Machine-learning estimates, not calculations

* α-quartz SiO2, nearest-neighbor pair of a Na_i interstitial and Li replacing a Si atom: ML-HSE06 fixed-charge binding energy (q = +1) 1.27 eV
* CuAu-I ordered InGaAs2 (space group P-4m2), Hf on Ga's site next to a vacancy of In, an ordered alloy: ML-estimated HSE06 reaction energy gain for Hf_Ga(+1) + v_In(-2) → Hf_Ga–v_In(-1) 0.77 eV
* beta-Ga2O3, Fe_Ga-Sc_Ga complex: ML-estimated HSE06 binding energy for all-neutral constituents 0.03 eV
* SiGe, ordered as zinc blende (the real alloy is random), S at a site normally held by Si as a nearest neighbour of S substituting for Si: ML-estimated HSE06 binding energy associated with S_Si(+1) + S_Si(+1) → S_Si–S_Si(+2) 0.6 eV
* zinc-blende ZnS, P_S-Cl_i pair: estimated HSE06 energy gain upon P_S(-1) + Cl_i(-1) → P_S–Cl_i(-2) -0.22 eV
* InGaZnO4 (space group P2/m), W_In substitution next to interstitial cobalt, an ordered alloy: ML-predicted HSE06 binding energy associated with W_In(+3) + Co_i(+2) → W_In–Co_i(+5) -1.59 eV
* zinc-blende GaP, Si on Ga's site next to interstitial F: surrogate HSE06 binding energy at E_F = the conduction band's bottom 0.57 eV
* alpha-Al2O3 (space group R-3c), Ga atom occupying an Al site paired with an extra, interstitial Mn atom: ML-predicted HSE06 Fermi-level-dependent binding energy at mid-gap 0.17 eV
* cubic GaAs, Fe on Ga's site next to Ga on As's site: ML-estimated HSE06 binding energy of the neutral pair 0.89 eV
* monoclinic ZrO2, nearest-neighbour configuration of a single Cl atom replacing O and W occupying one Zr site: ML-estimated HSE06 complex binding energy, Cl_O(-1) + W_Zr(-1) + e⁻ → Cl_O–W_Zr(-3) 1.05 eV
* rutile SnO2, substitutional Te on the O site paired with the H interstitial at nearest-neighbour distance: ML-predicted HSE06 neutral-state association energy 0.27 eV
* 4H-SiC, O interstitial and the Al-on-C substitution side by side: ML-estimated HSE06 binding energy (attraction positive) for Al_C(+2) + O_i(+1) → Al_C–O_i(+3) 2.04 eV
* monoclinic HfO2 (space group P21/c), nearest-neighbor pair of tungsten on the hafnium site and a tungsten atom occupying a hafnium site: ML-predicted HSE06 energy released by the reaction W_Hf(+1) + W_Hf(+1) → W_Hf–W_Hf(+2) 0.09 eV
* rhombohedral LaAlO3, nearest-neighbor pair of a Sr_La substitution and beryllium in place of one aluminum atom: surrogate HSE06 binding energy (positive if they attract) (Be_Al(+1) + Sr_La(-1) → Be_Al–Sr_La(0)) 0.4 eV
* 2H-WS2 (space group P63/mmc), first-neighbour pair formed by the Al_W substitutional defect and a single S interstitial: estimated HSE06 binding energy with the Fermi level at the conduction band's bottom 0.32 eV
* C (space group Fd-3m), Be at an interstitial site immediately neighbouring substitutional Si on the C site: ML-estimated HSE06 fixed-charge binding energy (q = +1) -0.11 eV
* rock-salt MgO, B_Mg substitutional defect and Ag substituting for Mg on neighbouring sites: ML-estimated HSE06 binding energy (positive if they attract) (between neutral defects) 4.4 eV
* bulk hexagonal BN, interstitial H beside a Zn atom occupying a B site: surrogate HSE06 pair binding energy at total charge 0 2.56 eV
* cubic CdTe, substitutional Be on the Cd sublattice beside substitutional Ba on the Cd sublattice: ML-HSE06 equilibrium binding energy at the conduction band's bottom 0.29 eV
* wurtzite GaN, one Ga atom in an interstitial position with one W atom in place of a host Ga atom as its nearest neighbour: ML-HSE06 binding energy (positive if they attract) (W_Ga(+1) + Ga_i(+1) → W_Ga–Ga_i(+2)) 1 eV
* HfZrO4 (space group Pc), Sc on Hf's site next to interstitial Na, an ordered alloy: ML-estimated HSE06 binding energy (positive if they attract) (Sc_Hf(-1) + Na_i(+1) → Sc_Hf–Na_i(0)) 0.43 eV
* wurtzite AlN, Sr on Al's site next to a vacancy of Al: ML-HSE06 defect-pair binding energy for Sr_Al(-1) + v_Al(0) → Sr_Al–v_Al(-1) 1.2 eV
* tetragonal SnO, C_O-Li_i complex: estimated HSE06 binding energy of the complex formed via C_O(0) + Li_i(+1) → C_O–Li_i(+1) 0.28 eV
* bixbyite In2O3, B on the In site next to substitutional C on the O sublattice: estimated HSE06 binding energy (positive if they attract) (between neutral defects) 2.04 eV